According to ML-r2SCAN meta-GGA, a neutral oxygen vacancy defect in SrZrV2O8 in I-4m2 (μ_O at the O-rich limit) has a defect formation enthalpy ΔHf of 5.06 eV.
At the ML-r2SCAN meta-GGA level, a neutral chromium vacancy defect in CrP in Pnma (μ_Cr at the Cr-rich limit) shows a defect formation enthalpy ΔHf of 2.05 eV.
At the ML-r2SCAN meta-GGA level, a neutral oxygen vacancy defect in Cr2Co3WO9 in I-42m (μ_O at the O-rich limit) shows a defect formation enthalpy ΔHf of 4.81 eV.
According to ML-r2SCAN meta-GGA, a neutral cobalt vacancy defect in Fe4Co2N in Fd-3m (μ_Co at the Co-rich limit) has a defect formation enthalpy ΔHf of 1.28 eV.
According to ML-r2SCAN meta-GGA, a neutral tin vacancy defect in Zr10In3Sn3 in P-62m (μ_Sn at the Sn-rich limit) has a defect formation enthalpy ΔHf of 4.12 eV.
At the ML-r2SCAN meta-GGA level, a neutral oxygen vacancy defect in CaAl3SiCON3 in R3m (μ_O at the O-rich limit) shows a defect formation enthalpy ΔHf of 6.54 eV.
According to ML-r2SCAN+U, a neutral tantalum vacancy defect in Mg2Ta4VCu3O16 in C2/c (μ_Ta at the Ta-rich limit) has a defect formation enthalpy ΔHf of 8.25 eV.
According to ML-r2SCAN+U, a neutral oxygen vacancy defect in ZnNiSi2O6 in C2/c (μ_O at the O-rich limit) has a defect formation enthalpy ΔHf of 5.51 eV.
At the ML-r2SCAN meta-GGA level, a neutral oxygen vacancy defect in AgCo4O8 in I4/m (μ_O at the O-rich limit) shows a defect formation enthalpy ΔHf of 2.06 eV.
According to ML-HSE06 hybrid DFT, a neutral tellurium vacancy defect in ZnTe (μ_Te at the Te-rich limit) has a defect formation enthalpy ΔHf of 3.62 eV.
According to ML-r2SCAN meta-GGA, a neutral tantalum vacancy defect in Ta5N3 in P31m (μ_Ta at the Ta-rich limit) has a defect formation enthalpy ΔHf of 2.08 eV.
At the ML-r2SCAN+rVV10 level, a neutral Ir vacancy in Zn6Sn4Sb5Ir5 in Fdd2 (Ir-rich) shows a defect formation enthalpy ΔHf of 1.45 eV.
According to ML-r2SCAN+rVV10, a neutral tellurium vacancy defect in RbTa9SnTe4 in Cmmm (μ_Te at the Te-rich limit) has a defect formation enthalpy ΔHf of 2.81 eV.
According to ML-r2SCANh, a neutral sulfur vacancy defect in Mg7Be7B2S17 in I-42d (μ_S at the S-rich limit) has a defect formation enthalpy ΔHf of 4.41 eV.
According to ML-r2SCAN meta-GGA, a neutral germanium vacancy defect in pyrite-type GeO2 (μ_Ge at the Ge-rich limit) has a defect formation enthalpy ΔHf of 9.96 eV.
According to ML-r2SCAN+rVV10, a neutral bismuth vacancy defect in BiAl3Sb4 in P-43m (μ_Bi at the Bi-rich limit) has a defect formation enthalpy ΔHf of 1.74 eV.
According to ML-r2SCAN meta-GGA, a neutral oxygen vacancy defect in ordered Mg0.75Zn0.25O in Pmn21 (μ_O at the O-rich limit) has a defect formation enthalpy ΔHf of 5.58 eV.
According to ML-r2SCAN meta-GGA, a neutral oxygen vacancy defect in Ba3Rh2O7 in Ccce (μ_O at the O-rich limit) has a defect formation enthalpy ΔHf of 2.43 eV.
According to ML-r2SCAN meta-GGA, a neutral aluminum vacancy defect in LaAg2Al in Fm-3m (μ_Al at the Al-rich limit) has a defect formation enthalpy ΔHf of 1.45 eV.
At the ML-r2SCAN+rVV10 level, a neutral aluminum vacancy defect in RbInAl2I8 in P-3 (μ_Al at the Al-rich limit) shows a defect formation enthalpy ΔHf of 3.69 eV.
At the ML-r2SCAN+U level, a neutral O vacancy in Ba4Au2O7 in P21/c (O-rich) shows a defect formation enthalpy ΔHf of 2.21 eV.
At the ML-r2SCAN meta-GGA level, a neutral vanadium vacancy defect in Al7TiV7BO28 in P1 (μ_V at the V-rich limit) shows a defect formation enthalpy ΔHf of 5.68 eV.
At the ML-r2SCAN meta-GGA level, a neutral O vacancy in Cr3RuW2O12 in P2221 (O-rich) shows a defect formation enthalpy ΔHf of 4.34 eV.
According to ML-r2SCAN meta-GGA, a neutral gallium vacancy defect in Nd2Rh4Ga3 in Cmce (μ_Ga at the Ga-rich limit) has a defect formation enthalpy ΔHf of 2.39 eV.